# Output of a DFT surrogate for possibly hypothetical materials (not calculations)

## Ga2GeTe (I-42d), Te on Ge's site
ML-r2SCAN+rVV10 with HSE06 band edges results
remark: further charges may be stable
transition level above valence band (+1/0): 1.10 eV

## tetragonal Ba5Np4O15 (I-4), v_{O}
ML-DD-RSH-CAM results
remark: further charges may be stable
transition level above valence band (+1/0): 3.43 eV

## orthorhombic AlNOZn (Pmc21), substitutional vanadium on the zinc site
ML-HSE06 results
remark: further charges may be stable
transition level above valence band (+1/0): 2.78 eV

## trigonal FrK2O8P2Sc (P-3m1), Sn_{K}
ML-r2SCAN with HSE06 band edges results
remark: further charges may be stable
transition level above valence band (+1/0): 3.98 eV

## cubic SZn (Fm-3m), S_{i}
ML-HSE06 results
remark: further charges may be stable
transition level above valence band (+1/0): 0.51 eV

## cubic Ga2O4Zn (Fd-3m), Ge_{Ga}
ML-DD-RSH-CAM results
remark: further charges may be stable
transition level above valence band (+1/0): 5.87 eV

## Ag2B2SeS3 (C2), Se on B's site
ML-r2SCAN with HSE06 band edges results
remark: further charges may be stable
transition level above valence band (+1/0): 0.82 eV

## tetragonal Ca3N3Sc (P4/mmm), Sc_{i}
ML-HSE06 results
remark: further charges may be stable
transition level above valence band (+1/0): 1.42 eV

## AgC6F5 (Cmcm), interstitial H
ML-DD-RSH-CAM results
remark: further charges may be stable
transition level above valence band (+1/0): 0.92 eV

## monoclinic As2Te3 (C2/m), S_{As}
ML-HSE06 results
remark: further charges may be stable
transition level above valence band (+1/0): 0.41 eV

## ScMg3Bi3 (R-3), Zr on Sc's site
ML-r2SCAN+rVV10 with HSE06 band edges results
remark: further charges may be stable
transition level above valence band (+1/0): 0.38 eV

## orthorhombic SiSr2 (Pnma), As_{Si}
ML-HSE06 results
remark: further charges may be stable
transition level above valence band (+1/0): 0.81 eV

## monoclinic AsBi2Ca6P (P21/c), Pr_{Ca}
ML-HSE06 results
remark: further charges may be stable; 4f levels left out
transition level above valence band (+1/0): 1.38 eV

## LiInO2 (R-3m), interstitial Li
ML-DD-RSH-CAM results
remark: further charges may be stable
transition level above valence band (+1/0): 5.24 eV

## orthorhombic Cs2O2STi (Cmcm), v_{S}
ML-DD-RSH-CAM results
remark: further charges may be stable
transition level above valence band (+1/0): 3.81 eV

## monoclinic La3N11Si6 (C2/c), Li_{La}
ML-DD-RSH-CAM results
remark: further charges may be stable
transition level above valence band (+1/0): 0.51 eV

## monoclinic As3Cd2PSi2 (C2), v_{Cd}
ML-HSE06 results
remark: further charges may be stable
transition level above valence band (+1/0): 0.12 eV

## monoclinic Bi3InSe8Sn2 (C2/m), Ga_{Sn}
ML-r2SCAN+rVV10 with HSE06 band edges results
remark: further charges may be stable
transition level above valence band (+1/0): 0.53 eV

## trigonal In4O9Sc2 (P-3c1), Mg_{In}
ML-r2SCAN with HSE06 band edges results
remark: further charges may be stable
transition level above valence band (+1/0): 0.46 eV

## AlSi4C4N (Cmc21), O on N's site
ML-DD-RSH-CAM results
remark: further charges may be stable
transition level above valence band (+1/0): 3.44 eV

## tetragonal O4SiZr (I41/a), P_{Si}
ML-r2SCAN with HSE06 band edges results
remark: further charges may be stable
transition level above valence band (+1/0): 5.04 eV

## ZnSiAs2 (I-42d), Nd on Zn's site
ML-HSE06 results
remark: further charges may be stable; 4f levels left out
transition level above valence band (+1/0): 1.56 eV

## monoclinic As3PSi2Zn2 (C2), Bi_{Si}
ML-r2SCAN with HSE06 band edges results
remark: further charges may be stable
transition level above valence band (+1/0): 0.89 eV

## Ta2Ni3Te8 (Pbam), interstitial Ni
ML-HSE06 results
remark: further charges may be stable
transition level above valence band (+1/0): 0.36 eV